Machine-learning estimates, not calculations

According to ML-predicted r2SCAN+rVV10, PtGe$_2$(010) on PtTe(0001) has a work of interfacial separation of 0.8 J m-2. At the ML-predicted r2SCAN+rVV10 level, P63/mmc Tl(0001) on Fm-3m Rh(100) shows a work of interfacial separation of 2.83 J m-2. At the ML-predicted r2SCAN+rVV10 level, CaAg(010) on hexagonal MoTe$_2$(0001) (remark: this method failed a lab check: work of separation) shows a work of interfacial separation of 0.82 J m-2. At the ML-predicted r2SCAN+rVV10 level, Fm-3m NaF(100) on Fm-3m LiH(100) shows a work of interfacial separation of 0.32 J m-2. According to ML-predicted r2SCAN+rVV10, Ru(10$\bar{1}$1) on MgPdF$_6$(01$\bar{1}$2) (remark: this method failed a lab check: work of separation) has a work of interfacial separation of 3.01 J m-2. According to ML-predicted r2SCAN+rVV10, Nb(100) on Sn(110) has a work of interfacial separation of 3.02 J m-2. At the ML-predicted r2SCAN+rVV10 level, Ni$_3$P(100) on Cu$_2$CdGeTe$_4$(001) (remark: this method failed a lab check: work of separation) shows a work of interfacial separation of 1.67 J m-2. At the ML-predicted r2SCAN+rVV10 level, IrO$_2$(110) on cubic GaN(100) (remark: this method failed a lab check: work of separation) shows a work of interfacial separation of 4.48 J m-2. According to ML-predicted r2SCAN+rVV10, the interface between Au(111) and β-NaFeO2-structured MgSiN$_2$(100) (remark: this method failed its lab check) has a work of separation (WoS) of 1.39 J m-2. According to ML-predicted r2SCAN+rVV10, Fdd2 Ag2O3(110) on Fm-3m BaF2(111) has a work of interfacial separation of 0.73 J m-2. According to ML-predicted r2SCAN+rVV10, R-3m NaHF2(11-20) on Ia-3 Dy2O3(110) has a work of interfacial separation of 1.48 J m-2. According to ML-predicted r2SCAN+rVV10, Im-3m Ta(110) on R-3m RbErO2(10-14) (remark: this method failed a lab check: work of separation) has a work of interfacial separation of 1.37 J m-2.